Crystal & Symmetry & Functional & Intrinsic resistivity at 300 K [micro-ohm cm] \\
\hline
La14Mn6Sn15Pd21 & C2/m & ML-PBEsol+SOC & 136 \\
Sc6GaP2 & Immm & ML-DFT (r2SCAN) & 129 \\
V2Zn3B3PtRh6 & I4/mmm & ML-DFT (r2SCAN) & 33.5 \\
FeBe4Ge & F-43m & ML-DFT (r2SCAN) & 41.8 \\